Values estimated by a neural network (not simulated directly)

When MgSc₂CoTe₆ (P-1, No. 2) is calculated with ML-r2SCAN, the enthalpy of formation is -0.88 eV atom⁻¹.
When a neutral Zn vacancy in NaZnTe (P4/nmm) (Zn-rich) is calculated with ML-r2SCAN, the formation enthalpy is -0.25 eV.
We ran ML-r²SCAN+rVV10 on Ta₃N₅ (110) (pseudobrookite structure) with a Rh (111) overlayer (remark: this method failed a lab check) and found that its interface separation energy is 2.27 J m-2.
When La₂BiSbTeSe₂O₆ (P-1, No. 2) is calculated with ML-r2SCAN, the bulk modulus B is 45.2 GPa.
When CeRh2Ge2 (P42/mnm) is calculated with ML-r2SCAN, the bulk modulus B is 141 GPa.
When a (11-1)-oriented La₂Ir₂Ga surface (C2/c, No. 15) is calculated with ML-r2SCAN, the vacuum work function is 2.93 eV.
We ran ML-r2SCAN on a-HfO₂ with a largely disordered Au₃Cr overlayer (remark: a learned potential made the glass) and found that its unrelaxed work of separation is 1.44 J m-2.
We ran ML-HSE06 on Be on the B site (Be_B) in Tm₃B₅O₁₂ (Pmna, No. 53) (remark: further charges may be stable; 4f levels left out) and found that its (-/0) CTL above the VBM is 0.79 eV.